Machine-learning estimates for materials that may not exist (not first-principles results)

[ML-r²SCAN] Hf4SnC2As in No. 187: ρλ along the most favorable axis = 16.6 ×10⁻¹⁶ Ω m²
[ML-r2SCAN+rVV10] KTi3Sb5 in P6/mmm: ρλ along the most favorable axis = 19.4 ×10⁻¹⁶ Ω m²
[ML-r²SCAN] MnAl3Zn11Pt4 in No. 71: ρλ along the most favorable axis = 14.1 ×10⁻¹⁶ Ω m²
[ML-r²SCAN] TlV2Se4 in No. 12: ρλ along the most favorable axis = 42.4 ×10⁻¹⁶ Ω m²
[ML-r²SCAN] Nb5Ni4Ag in No. 123: ρλ along the most favorable axis = 6.46 ×10⁻¹⁶ Ω m²
[ML-r²SCAN] Sc6AlIn2O in P-1: ρλ along the most favorable axis = 32.7 ×10⁻¹⁶ Ω m²
[ML-r²SCAN] Fe2NiRh in I4/mmm: ρλ along the most favorable axis = 7.5 ×10⁻¹⁶ Ω m²
[ML-r²SCAN] NiPd2As4 in No. 12: ρλ along the most favorable axis = 10.6 ×10⁻¹⁶ Ω m²
[ML-r2SCAN+rVV10] Ba26AgPt3N5 in No. 164: ρλ along the most favorable axis = 60.8 ×10⁻¹⁶ Ω m²
[ML-r²SCAN] Ca3AgIn3Sb2 in No. 189: ρλ along the most favorable axis = 23.5 ×10⁻¹⁶ Ω m²
[ML-r²SCAN] CaPtIr in No. 189: ρλ along the most favorable axis = 13.1 ×10⁻¹⁶ Ω m²
[ML-r²SCAN] Y2Al3Ga6Ir10 in No. 4: ρλ along the most favorable axis = 16.1 ×10⁻¹⁶ Ω m²
[ML-r²SCAN] Fe2NiIn in I4/mmm: ρλ along the most favorable axis = 8.4 ×10⁻¹⁶ Ω m²
[ML-r²SCAN] Ba4SrGePd in No. 139: ρλ along the most favorable axis = 48.9 ×10⁻¹⁶ Ω m²
[ML-r²SCAN] MnNi5W in P4/mmm: ρλ along the most favorable axis = 17.6 ×10⁻¹⁶ Ω m²
[ML-r²SCAN] La8RhIn2 in No. 12: ρλ along the most favorable axis = 24.7 ×10⁻¹⁶ Ω m²
[ML-r²SCAN] Sm3Li2Ru2 in No. 12: ρλ along the most favorable axis = 18.4 ×10⁻¹⁶ Ω m²
[ML-r²SCAN] Y2InPd4Ge3 in No. 115: ρλ along the most favorable axis = 11.2 ×10⁻¹⁶ Ω m²
[ML-r²SCAN] Lu2Pt2In in No. 127: ρλ along the most favorable axis = 12.4 ×10⁻¹⁶ Ω m²
[ML-r²SCAN] Sr2CaTi8Au in No. 139: ρλ along the most favorable axis = 23.0 ×10⁻¹⁶ Ω m²
[ML-r²SCAN] Rh5Al3 in P312: ρλ along the most favorable axis = 15.4 ×10⁻¹⁶ Ω m²
[ML-r²SCAN] LaIrGa2 in No. 11: ρλ along the most favorable axis = 13.4 ×10⁻¹⁶ Ω m²
[ML-r²SCAN] LaPt3Ge2 in No. 12: ρλ along the most favorable axis = 18.0 ×10⁻¹⁶ Ω m²
[ML-r²SCAN] Sr2Co4Ge3As in Amm2: ρλ along the most favorable axis = 21.8 ×10⁻¹⁶ Ω m²
[ML-r²SCAN] Nb4Ga2P3Ru6 in Cmcm: ρλ along the most favorable axis = 16.1 ×10⁻¹⁶ Ω m²
[ML-r²SCAN] Sc2GaGe2 in P4/mbm: ρλ along the most favorable axis = 17.0 ×10⁻¹⁶ Ω m²
[ML-r²SCAN] TaZrZnIn in Pmmm: ρλ along the most favorable axis = 11.8 ×10⁻¹⁶ Ω m²
[ML-r2SCAN+rVV10] La2Te7AsRh14I16 in No. 35: ρλ along the most favorable axis = 50.4 ×10⁻¹⁶ Ω m²
[ML-r²SCAN] TiZr2As3 in No. 164: ρλ along the most favorable axis = 14.1 ×10⁻¹⁶ Ω m²
[ML-r2SCAN+rVV10] PdMo3Te8 in R-3m: ρλ along the most favorable axis = 44.0 ×10⁻¹⁶ Ω m²
[ML-r²SCAN] Ta2MoB2 in P4/mbm: ρλ along the most favorable axis = 20.6 ×10⁻¹⁶ Ω m²
[ML-r²SCAN] VCrGaC in P-3m1: ρλ along the most favorable axis = 16.1 ×10⁻¹⁶ Ω m²